These calculated values have been blurred a little, so none is exact.

What does approximate HSE06 give for the pair binding energy for neutral defects (isolated defects minus complex) of a zirconium–fluorine defect pair (Zr_{In}–F_{O}) in bixbyite indium oxide? about -0.55 eV.
Note that the approximate HSE06 pair binding energy for P_{Si}• + Oᵢ× -> (P_{Si}–Oᵢ)• (isolated defects minus complex) for P on Si's site next to interstitial O in α-quartz SiO2 (P3221) is 0.03 eV.
The entry for the Al₀.₇₅In₀.₂₅N/Ga₀.₆₈₇₅Al₀.₃₁₂₅N heterojunction grown on In₀.₀₆₂₅Ga₀.₉₃₇₅N(0001) (remark: this method failed a lab check: barrier for holes) records the approximate HSE06 + SOC valence band offset E_v(first layer) − E_v(second layer) as -0.2 eV.
The predicted solute-vacancy binding energy (positive when binding is favorable) for diffusion of niobium-site titanium via niobium vacancies in bcc niobium (Im-3m, no. 229), using approximate r2SCAN, is 0.1 eV.
For reference, the approximate r2SCAN diffusion activation energy Q for diffusion of tungsten-site indium via tungsten vacancies in bcc tungsten (Im-3m, no. 229) is about 5.04 eV.
We report the approximate r2SCAN E_seg per defect for a Σ17(410) grain boundary in Cu with vacancies at both the loose site and the tight site as -0.5 eV.
The value we adopt for the approximate r2SCAN E_rel (lowest found at r = 4.5 Å, q = -1, zero at the nearest pair) of a beryllium–aluminum defect pair (Be_{Ga}–Al_{Ga}) in wurtzite gallium nitride (P6₃mc, no. 186) is 0.01 eV.
For Si₀.₅Ge₀.₅ on (001) Si with Sn substitution for either Ge or Si at the interface (incorporated dose: 0.84x10^14 at/cm2) (remark: the alloy is an ordered stand-in), the band offset shift (Si₀.₅Ge₀.₅ − Si) at the approximate r2SCAN level of theory is 0.0 eV.
